Surrogate-model predictions

- La2O3 [P-3m1], migration of interstitial Cd, hexagonal, charge 0: ML-predicted r2SCAN long-range migration barrier 0.78 eV
- SiC [F-43m], interstitial Ru in the +4 charge state, 3C: ML-HSE06 rate-limiting migration barrier 3.61 eV
- rhombohedral YOF, Fe_i^+3: ML-predicted r2SCAN migration enthalpy 1.58 eV
- rock-salt TaC, Ta-site Zr with an adjacent Ta vacancy: surrogate r2SCAN migration barrier 4.92 eV
- orthorhombic Si2N2O, C_N–V_N complex, q = 0: ML-predicted HSE06 migration barrier 4.6 eV
- BeO, Ge_i with charge +4, wurtzite: surrogate r2SCAN migration barrier 2.64 eV
- rhombohedral LiTaO3, interstitial Co atom with charge +3: ML-estimated r2SCAN migration barrier 2.48 eV
- NiSi [Pnma], Hf_Si-V_Si pair, orthorhombic: ML-predicted r2SCAN energy barrier for diffusion (excluding formation) 1.9 eV
- Mo, Sc_Mo–V_Mo pair, bcc: ML-estimated r2SCAN migration barrier 1.53 eV
- Ge [Fd-3m], -1 state of vacancy-mediated Ru_Ge (V_Ge partner), diamond-cubic: ML-estimated r2SCAN activation energy for migration 1.14 eV
- ZrO2, Bi(i), q = +3, monoclinic: ML-r2SCAN migration enthalpy 2.39 eV
- CdTe, N_Te bound to a nearest-neighbour Te vacancy [-1], zinc-blende: estimated r2SCAN migration barrier 1.82 eV
- YF3, interstitial Cu atom in the +2 charge state, orthorhombic: surrogate HSE06 migration energy 1.55 eV
- AlAs, C(Al) diffusing via V(Al) [-2], zinc-blende: surrogate r2SCAN migration enthalpy 2.77 eV
- NiSi2 [Fm-3m], interstitial F diffusion, fluorite-type: estimated r2SCAN hopping barrier for long-range diffusion 0.71 eV
- bixbyite Sc2O3, F_O–V_O complex with charge +1: ML-HSE06 long-range migration barrier 2.35 eV
- Al2O3, Mg_i in the 0 charge state, corundum: surrogate r2SCAN long-range migration barrier 1.81 eV
- BN [F-43m], Cr on interstitial sites with charge 0, zinc-blende: surrogate r2SCAN migration barrier 2.08 eV
- TiC [Fm-3m], beryllium hopping via vacancies, rock-salt, on Ti's site, paired with a vacancy of Ti: surrogate r2SCAN hopping barrier for long-range diffusion 4.65 eV
- wurtzite AlN, P_Al bound to a nearest-neighbour Al vacancy carrying total charge -1: estimated r2SCAN migration barrier 3.06 eV
- MoS2, interstitial Ta atom with charge +1, bulk 2H: ML-estimated r2SCAN migration barrier 1.49 eV
- zinc-blende ZnTe, interstitially diffusing Mo carrying total charge +2: estimated HSE06 activation energy for migration 1.18 eV
- Ga2O3 [C2/m], Re_Ga-V_Ga pair in charge state -4, β-phase: ML-predicted r2SCAN hopping barrier for long-range diffusion 2.29 eV
- ZrSiO4 [I41/amd], I interstitial carrying total charge -1, zircon-type: estimated r2SCAN rate-limiting migration barrier 0.26 eV
- Y3Al5O12 [Ia-3d], interstitial palladium diffusion, garnet, charge +1: ML-predicted r2SCAN activation energy for migration 0.53 eV
- BAs [F-43m], interstitial gold diffusion, zinc-blende, charge -1: surrogate r2SCAN migration barrier 1.19 eV
- Si [Fd-3m], interstitial Cu atom in charge state +2, diamond-cubic: estimated r2SCAN diffusion barrier 0.3 eV
- GeO2, mobile interstitial Te in charge state +2, rutile: ML-estimated r2SCAN migration barrier 1.21 eV
- ZnSe, +2 state of Ti(i), zinc-blende: ML-r2SCAN diffusion barrier 1.21 eV
- WSe2, +1 state of diffusing S interstitials, bulk 2H: surrogate HSE06 migration barrier 1.05 eV
- zinc-blende GaP, Li_Ga-V_Ga pair in the -5 charge state: surrogate r2SCAN diffusion barrier 1.82 eV
- SnO2 [P42/mnm], interstitial Ga atom carrying total charge +1, rutile: ML-predicted HSE06 diffusion barrier 0.67 eV